Output of a DFT surrogate for materials that may not exist:

[ML-PBE0] LaScO3 (lanthanum scandate) in R3m: total (electronic + ionic) dielectric constant = 34
[ML-r²SCAN and r²SCAN+rVV10] RbKSnS3 in P-1: total (electronic + ionic) dielectric constant = 7
[ML-DFT (r2SCAN)] SrLa2O4 in I-42d: total (electronic + ionic) dielectric constant = 31
[ML-r²SCAN+U and HSE06] MgCdF4 in I41/a: total (electronic + ionic) dielectric constant = 11
[ML-r²SCAN and r²SCAN+rVV10] Sr10As2Se7 in P21/c: total (electronic + ionic) dielectric constant = 12
[ML-r²SCAN+rVV10] CaZnF4 in Cmc21: total (electronic + ionic) dielectric constant = 10
[ML-PBE0] Sc4Bi2O9 in P-3c1: total (electronic + ionic) dielectric constant = 28
[ML-DFT (r2SCAN)] Ra3Na6Mg4In4Cl2O17 in C2/m: total (electronic + ionic) dielectric constant = 15
[ML-r²SCAN and r²SCAN+rVV10] AlIn3As2P2 in Pna21: total (electronic + ionic) dielectric constant = 12
[ML-r²SCAN and r²SCAN+rVV10] YGaSe3 in Pnma: total (electronic + ionic) dielectric constant = 13
[ML-r²SCAN+U and HSE06] LaFeO3 (lanthanum ferrite) in R-3c: total (electronic + ionic) dielectric constant = 41
[ML-r²SCAN and r²SCAN+rVV10] Ba2ZnSe3 in Pnma: total (electronic + ionic) dielectric constant = 12
[ML-r²SCAN+U and HSE06] Ba3NiNb2O9 in P-3m1: total (electronic + ionic) dielectric constant = 34
[ML-r²SCAN+U and HSE06] Zr3InGa3FeF23 in P4/mnc: total (electronic + ionic) dielectric constant = 10
[ML-r²SCAN+U and HSE06] Ca4Al3CrSiTiO14 in P1: total (electronic + ionic) dielectric constant = 16
[ML-r²SCAN and PBEsol+U] ZnAu2GeS4 in I-4: total (electronic + ionic) dielectric constant = 15
[ML-r²SCAN+U and HSE06] SrCr2(P2O7)2 in P-1: total (electronic + ionic) dielectric constant = 8
[ML-DFT (r2SCAN)] LuSmO2(O2) in Cm: total (electronic + ionic) dielectric constant = 12
[ML-DFT (r2SCAN)] SiAg2Cl3F3 in P321: total (electronic + ionic) dielectric constant = 7
[ML-DFT (r2SCAN)] LiBaP in P63/mmc: total (electronic + ionic) dielectric constant = 23
[ML-DFT (r2SCAN)] Ba3Nb5O14N in P1: total (electronic + ionic) dielectric constant = 53
[ML-PBEsol+U] La2V3Fe3O12 in P21/m: total (electronic + ionic) dielectric constant = 30
[ML-r²SCAN+U and HSE06] Ba3PbF8 in I4cm: total (electronic + ionic) dielectric constant = 13
[ML-r²SCAN and r²SCAN+rVV10] La4N2Te2Se in C2/m: total (electronic + ionic) dielectric constant = 20